These calculated values have been blurred a little, so none is exact

Compound & Symmetry & System & Functional & Remark & Result \\
\hline
4H-SiC & P6₃mc & complex of a Be-for-Si substitution and a P-for-C substitution & approximate HSE06 hybrid DFT & - & Eb (> 0 is attractive) for Be_Si²⁻ + P_C¹⁺ -> (Be_Si–P_C)¹⁻ 1.55 eV \\
β-Ga₂O₃ & C2/m & complex of a Li-for-Ga substitution and a Sn-for-Ga substitution & approximate HSE06 hybrid DFT & - & ε(2+/1+) − Ev 0.98 eV \\
zincblende GaP & - & complex of a Te-for-P substitution and a P-site vacancy & approximate HSE06 hybrid DFT & Te_P–v_P can rearrange into a lower defect; v_P can rearrange into a lower defect & Eb (> 0 is attractive) for Te_P¹⁺ + V_P¹⁻ -> (Te_P–V_P)⁰ 1.11 eV \\
wurtzite GaN & - & complex of an As-for-N substitution and a Zn-for-Ga substitution & approximate HSE06 hybrid DFT & As_N–Zn_Ga(+3) can rearrange into a lower defect; As_N–Zn_Ga can rearrange into a lower defect & ε(3+/1+) − Ev 0.57 eV \\
rutile SnO₂ & - & complex of an In-for-Sn substitution and a N-for-O substitution & approximate HSE06 hybrid DFT & In_Sn–N_O(+4) may not be converged & ε(4+/3+) − Ev 0.61 eV \\
zincblende SiGe & - & complex of a Sb-for-Si substitution and a Ge-site vacancy, an ordered alloy & approximate HSE06 hybrid DFT & Sb_Si–v_Ge(0) can rearrange into a lower defect; Sb_Si–v_Ge can rearrange into a lower defect; v_Ge(0) can rearrange into a lower defect & Eb (> 0 is attractive) for neutral pair from neutral constituents 2.04 eV \\
ZrSiO4 & I41/amd & F on O's site next to interstitial H & approximate HSE06 hybrid DFT & the host may rearrange around F_O(-1) & Eb (> 0 is attractive) for Fermi level at the host's own trapped electron's level -0.09 eV \\
zircon-type HfSiO₄ & - & complex of an Al-for-Si substitution and a B-for-Si substitution & approximate HSE06 hybrid DFT & Al_Si–B_Si can rearrange into a lower defect & Eb (> 0 is attractive) for neutral pair from neutral constituents 0.65 eV \\
α-Al₂O₃ & - & complex of a Cl-for-O substitution and a Ge-for-Al substitution & approximate HSE06 hybrid DFT & - & Eb (> 0 is attractive) for Cl_O¹⁺ + Ge_Al¹⁺ -> (Cl_O–Ge_Al)²⁺ -0.69 eV \\
2H-WSe₂ & - & complex of a P-for-Se substitution and a Re-for-W substitution & approximate HSE06 hybrid DFT & the donor level of Re_W is probably too deep & Eb (> 0 is attractive) for P_Se¹⁻ + Re_W¹⁺ -> (P_Se–Re_W)⁰ 0.73 eV \\
diamond cubic Si & Fd3̄m & Sn-vacancy complex & approximate HSE06 hybrid DFT & - & ε(1−/2−) − Ev 0.75 eV \\
wurtzite AlN & - & complex of a Be-for-Al substitution and a Sc-for-Al substitution & approximate HSE06 hybrid DFT & - & ε(1+/0) − Ev 0.01 eV \\
C-type Y₂O₃ & - & complex of a Hf-for-Y substitution and an O-site vacancy & approximate HSE06 hybrid DFT & - & acceptor ionization energy (0/1−) 5.55 eV \\
polar orthorhombic HfO₂ & Pca2₁ & complex of a Sr-for-Hf substitution and a Ta-for-Hf substitution & approximate HSE06 hybrid DFT & some electrons of Sr_Hf–Ta_Hf(-6) may be the host's own; Sr_Hf–Ta_Hf(-6) may not be converged; some electrons of Ta_Hf(-4) may be the host's own & Eb (> 0 is attractive) for Sr_Hf²⁻ + Ta_Hf⁴⁻ -> (Sr_Hf–Ta_Hf)⁶⁻ -0.63 eV \\
quartz (SiO₂) & P3₂21 & complex of an Al-for-Si substitution and Li in an interstitial position & approximate HSE06 hybrid DFT & - & Eb (> 0 is attractive) for neutral pair from neutral constituents 7.41 eV \\
MgO & Fm-3m & B on Mg's site next to a vacancy of O & approximate HSE06 hybrid DFT & B_Mg–v_O can rearrange into a lower defect & Eb (> 0 is attractive) for neutral pair from neutral constituents 1 eV \\
baddeleyite (ZrO₂) & - & complex of a Ca-for-Zr substitution and a Mg-for-Zr substitution & approximate HSE06 hybrid DFT & the host may rearrange around Ca_Zr–Mg_Zr(0); the host may rearrange around Ca_Zr(0) & Eb (> 0 is attractive) for neutral pair from neutral constituents 0.53 eV \\
cubic InP & F4̄3m & diffusion of interstitial F, zinc-blende, 1- charge state & approximate r2SCAN meta-GGA & - & migration barrier in all three dimensions 1.23 eV \\
rutile TiO2 & P42/mnm & Al on Ti's site next to Ga on Ti's site & approximate HSE06 hybrid DFT & sensitive to the host's soft mode & Eb (> 0 is attractive) for Al_Ti¹⁺ + Ga_Ti¹⁻ -> (Al_Ti–Ga_Ti)⁰ 0.51 eV \\
HfZrO4 & Pc & Si on Hf's site next to interstitial H, an ordered alloy & approximate HSE06 hybrid DFT & - & ε(1+/1−) − Ev 3.79 eV \\
monoclinic InGaZnO₄ & P2/m & diffusion of interstitial Sb, ordered crystalline, 5+ charge state & approximate HSE06 hybrid DFT & In r2SCAN a form with the displaced host atom further from the guest, or the host further rearranged, lies up to 0.8 eV below the lowest compact form; The lowest form's or the saddle's largest moves, in the smaller cell and then in HSE06, add up to over 0.8 Å, so HSE06's value is less sure & energy barrier for migration along [0 1 0] 1.89 eV \\
zincblende BN & - & complex of a Be-for-B substitution and a Be-for-B substitution & approximate HSE06 hybrid DFT & - & Eb (> 0 is attractive) for Be_B¹⁻ + Be_B¹⁻ -> (Be_B–Be_B)²⁻ -1.15 eV \\
cubic Sc₂O₃ & - & complex of a Sc-site vacancy and H in an interstitial position & approximate HSE06 hybrid DFT & - & Ec − ε(0/2−) 3.87 eV \\